{"formula": "triclinic C12H8F12I2N2", "sg": "P-1", "xc": "ML-r2SCAN+rVV10", "average electron effective mass [m0]": 5.3}
{"formula": "hexagonal CuTh3", "sg": "P63/mmc", "xc": "ML-r2SCAN meta-GGA", "estimated E_g [eV]": 0.00}
{"formula": "monoclinic barium orthogermanate (Ba2GeO4)", "sg": "P21/c", "case": "Al on the Ge site, growth conditions most conducive to defect formation", "xc": "ML-r2SCAN with HSE06 band edges", "remark": "further charges may be stable", "formation energy for E_F in the middle of the band gap [eV]": -0.56}
{"formula": "triclinic Cr4SiNi2GeO12", "sg": "P-1", "xc": "ML-r2SCAN+U", "formation energy [eV/atom]": -2.14}
{"formula": "interface between Hf3Tl and a-ZrO2, with 2 interfacial O atoms per nm²", "xc": "ML-r2SCAN meta-GGA", "remark": "a learned potential made the glass", "unrelaxed W_sep [J/m²]": 3.82}
{"formula": "orthorhombic MgCoInO4", "sg": "Imm2", "xc": "ML-r2SCAN meta-GGA", "estimated E_g [eV]": 1.31}
{"formula": "cubic Co2MnSi(111) covered by cubic NaCl(100), coincidence cell 3", "xc": "ML-r2SCAN+rVV10", "remark": "this method failed a lab check", "W_sep [J/m²]": 0.75}
{"formula": "Ti-Ta-Sc-Zr-O glass (cation ratio Ti:Ta:Sc:Zr = 70:17:10:3)", "xc": "ML-r2SCAN+rVV10", "remark": "a learned potential made the glass", "formation energy [eV/atom]": -3.31}
{"formula": "tetragonal Sr2TiO4(001) covered by hexagonal Sc2O2S(0001)", "xc": "ML-r2SCAN+rVV10 with HSE06 band edges", "valence-band edge of Sc2O2S above that of Sr2TiO4 [eV]": 1.00}
{"formula": "C6H5I2NO", "sg": "I222", "xc": "ML-r2SCAN+rVV10", "average electron effective mass [m0]": 3.7}
{"formula": "Si–C glass (72 at.% Si and 28 at.% C, density 2.531 g/cm³)", "xc": "ML-r2SCAN+rVV10", "remark": "a learned potential made the glass", "formation energy [eV/atom]": 0.25}
{"formula": "tetragonal Pb2ZrTiO6(110) [perovskite (100)] covered by orthorhombic Cu2GeTe3(010)", "xc": "ML-r2SCAN+rVV10", "remark": "this method failed a lab check", "W_sep [J/m²]": 0.42}